formula  space group  case  functional  remark  result
LiScTe2  I-42d  (110) surface  ML-r2SCAN+rVV10  -  ionization potential 5.84 eV
Mg₃Hf₂SiO₉  P2₁2₁2₁, No. 19  -  ML-r2SCAN  -  isotropic average of the lattice thermal conductivity tensor at 300 K without isotopic disorder (phonon Boltzmann equation, r2SCAN meta-GGA) 3.9 W m⁻¹ K⁻¹
ZnMoZr₆  I4/mmm, No. 139  interchange of one Zr atom and one Mo atom, charge: 0  ML-r2SCAN  -  formation energy of a close antisite pair 0.30 eV
MgInNS  R3m  -  ML-G0W0 with spin-orbit coupling  -  estimated band gap Eg 2.19 eV
V₃Rh/Si (111) Schottky junction, with segregated Hf  -  -  ML-r2SCAN  -  areal energy density of the interface -0.04 J/m^2
Mg₃Ag₄TeO₈  R3̄m, No. 166  O self-interstitial, defect formation energy minimized over growth conditions  ML-r2SCAN with HSE06 band edges  further charges may be stable  formation energy with the Fermi level at midgap 2.41 eV
largely disordered IrMg on amorphous HfSiO4  -  -  ML-r2SCAN  a learned potential made the glass; this method failed a lab check  effective metal work function 4.13 eV
interface of KSb₀.₅Ta₀.₅O₃ with K₀.₅Ag₀.₅Nb₀.₇₅Sb₀.₂₅O₃ on PbTiO₃(001)  -  -  an ML model of a dielectric-dependent hybrid+SOC  this method failed a lab check  VBO (KTa₀.₅Sb₀.₅O₃ − K₀.₅Ag₀.₅Nb₀.₇₅Sb₀.₂₅O₃) -0.74 eV